Predictions of a model fitted to DFT for possibly hypothetical materials (not calculations):

Ta2O5(CO2) [P1] | ML-PBE0 | estimated VBM–CBM gap 4.9 eV
ZnTa2S4 [C2/m] | ML-r2SCAN | formation energy from the elements -1.0 eV/atom
RuZn₂H₆ [R3̄] | ML-r2SCAN | formation energy from the elements 0.0 eV/atom
TaSi on amorphous Al2O3 | ML-r2SCAN (remark: a learned potential made the glass) | unrelaxed work of separation 1.4 J/m^2
FeBrSe₄ [P2₁/m] | ML-r2SCAN | total (electronic + ionic) dielectric constant 14
La₃Ca₄Zn₇ [C2/m] | ML-r2SCAN | formation energy from the elements -0.2 eV/atom
YRh/In₂AsP (110) interface | ML-r2SCAN | interfacial energy -0.6 J/m^2
Sc₄Pt₃Sn (113) [P4̄] | ML-r2SCAN | γ_surf 1.3 J/m^2
caustic potash (KOH) [Pnma], N-for-O substitution (N_O) | ML-r2SCAN with HSE06 band edges (remark: further charges may be stable) | ε(0/-1) − E_v 3.7 eV
SnHf₂O₆ [Pmmm] | ML-r2SCAN | r2SCAN high-frequency relative permittivity 4.3
ZrAs on AlAs(110) | ML-r2SCAN | interfacial energy 1.0 J/m^2
ZnHg8Te5Se4 [C222] | ML-r2SCAN+rVV10 | bulk modulus B 47 GPa
Si₂₄.₃Zr₅.₂P₃.₃O₆₇.₂ glass | ML-r2SCAN with HSE06's shift (remark: a learned potential made the glass; this method failed a lab check) | estimated Tauc bandgap E_g 6.1 eV
Hf₂₅.₄Zr₈.₈Lu₄.₂O₃₅.₁N₂₆.₅ glass | ML-r2SCAN with HSE06's shift (remark: a learned potential made the glass; this method failed a lab check) | estimated Tauc bandgap E_g 3.3 eV
MoNi₄/silicon (110) interface, with Er segregation | ML-r2SCAN with HSE06 band edges (remark: this method failed a lab check; 4f levels left out) | Schottky barrier to the conduction band 0.4 eV
SiC₆As₂Br₁₈Cl₄ (100) [P2₁/c] | ML-r2SCAN+rVV10 | γ_surf 0.1 J/m^2